Machine-learning estimates, not calculations

ML-predicted r²SCAN+rVV10 predicts that Ta(110) on TaN(10−10) (tungsten carbide structure) (remark: this method has passed no lab check, and failed one on pairs that react) has a W_sep of 4.2 J m⁻². ML-predicted r²SCAN+rVV10 gives Mg(0001) [P63/mmc] deposited on TaO2(110) [P42/mnm] a W_sep of 1.6 J m⁻². ML-predicted r²SCAN+rVV10 predicts that Ta2B(001) [I4/mcm] deposited on BaMg2Sb2(0001) [P-3m1] (remark: this method failed a lab check: work of separation) has a W_sep of 1.7 J m⁻².